Estimates for ideal, clean interfaces

crystal & theory & work of separation [J m⁻²] \\
\hline
P4/mmm FeNi(100) on Pm-3m NdCd(100) & ML-predicted r²SCAN+rVV10 & 3.4 \\